formula & symmetry & theory & estimated bandgap [eV] \\
\hline
orthorhombic lead(II) chromate & - & ML-DFT-HSE06 & 3.11 \\
KAgSe$_2$ & Imma & ML-DFT-HSE06 & 0.16 \\